Compound & Theory & Remark & Effective work function [eV] \\
\hline
largely disordered Ca$_3$Sc on an a-Al$_2$O$_3$ substrate, with 2 interfacial O atoms per nm² & ML-r²SCAN & a learned potential made the glass; this method failed a lab check & 3.18 \\